Machine-learning estimates, not calculations

P on the O sublattice and the F_O substitutional defect on neighbouring sites in α-Al2O3 was studied in ML-HSE06 (remark: shallow levels aren't counted), where its E_C − ε(+6/+5) equals 7.67 eV.
Within ML-HSE06, the Cd_Al-Ga_Al pair in rhombohedral LaAlO3 in R-3c (remark: shallow levels aren't counted) is found to have an energy of the 0/-1 transition below the conduction band bottom of 4.64 eV.
Within surrogate HSE06, silver on the tin site next to substitutional gallium on the tin sublattice in litharge-type SnO (remark: shallow levels aren't counted) is found to have a charge transition level (0/-1) below the conduction band minimum of 0.21 eV.
Within ML-HSE06, the F-on-O substitution immediately neighbouring one Cu atom in place of a host Zr atom in HfZrO4 in Pc (an ordered alloy) (remark: shallow levels aren't counted) is found to have a transition level below conduction band (+1/0) of 4.83 eV.